Estimates, from a fitted model

Columns: ML-estimated Debye temperature [K]; ML-estimated room-temperature thermal conductivity [W m⁻¹ K⁻¹]
MnGe2: 390 10.6
Ru2B: 481 18.9
NbCuSb2: 288 14.7
Cs2Pd3Se4: 126 1.15
Ca0.02Sr0.98Fe4Yb12: 142 0.95
NaCuSb: 227 14.3
NiTiAs2 (P6_3/mmc): 364 11.8
Ba0.42Ni4Sb11.2Sn0.8: 259 12.3